These calculated values have been blurred a little, so none is exact

diamond cubic Si (Fd-3m), Au on Si's site next to interstitial vanadium (V, which isn't a vacancy) | approximate hybrid DFT (HSE06) | transition level below conduction band (0/-1) 0.79 eV